formula & symmetry & theory & remark & highest-frequency Γ mode without LO–TO splitting [cm⁻¹] \\
\hline
BaSrNb4N8 & P-31m & ML-DFT (r2SCAN) & without LO-TO splitting & 936 \\
CuTaO3 & P21/m, No. 11 & ML-DFT (r2SCAN) & without LO-TO splitting & 892 \\
CaBeS2 & I-42d, No. 122 & ML-HSEsol & without LO-TO splitting & 573 \\
Mo3WS6O2 & P1, No. 1 & ML-r2SCAN+rVV10 & without LO-TO splitting & 599 \\
PaPuO4 & R-3m & ML-r2SCAN+U & without LO-TO splitting & 571 \\
La2TlSnCO3 & P21, No. 4 & ML-DFT (r2SCAN) & without LO-TO splitting & 1044 \\
Ba4TiAs4 & P-43n & ML-r2SCAN+rVV10 & without LO-TO splitting & 295 \\
CaPm30N30S & R-3, No. 148 & ML-DFT (r2SCAN) & without LO-TO splitting & 553 \\
Ba2Na3TcN3O13 & R3m, No. 160 & ML-DFT (r2SCAN) & without LO-TO splitting & 1281 \\
Sr3Al2O7 & I4/mmm, No. 139 & ML-r2SCAN+U & without LO-TO splitting & 651 \\
CuInAl4Se8 & C2, No. 5 & ML-DFT (r2SCAN) & without LO-TO splitting & 396 \\
CaB3N4H & P21/c, No. 14 & ML-DFT (r2SCAN) & without LO-TO splitting & 3124 \\